Estimates, from a fitted model

# ML-estimated elastic constant C12 [gigapascals]; ML-estimated rigidity [GPa]; ML-estimated Debye temperature [kelvin]; ML-estimated enthalpy of formation [eV atom⁻¹]
La0.92Ta0.08 [Im-3m, #229]: 21.3 15 140 -0.02
NbBMo: 151 170 580 -0.56
AgNi3: 128 56 340 0.09
Pr2In5Rh2: 63 35 220 -0.67
Fe0.16Ni0.84: 153 80 450 -0.08
Eu0.8Mg0.2S: 18.0 35 280 -2.31
CsRbCl2: 7.9 8 160 -2.27
Mo0.98Re0.02: 164 130 450 -0.02
Cs0.2Rb0.8I: 4.67 5.6 110 -1.73
F: 3.57 3.5 160 -0.22
Rh1.12Co0.1Te2: 60 40 230 -0.40
Zn0.296Ba0.444Fe0.18Mg0.08Al1.99O4 [Fd-3m, #227]: 115 58 540 -3.22
Na2SnMoO6: 78 59 480 -2.03
Zn0.9977Au0.0023: 38.5 41 330 -0.08
SiF1.6Cl2.4: 3.70 4.8 170 -2.18
CuSi2: 70 54 480 0.00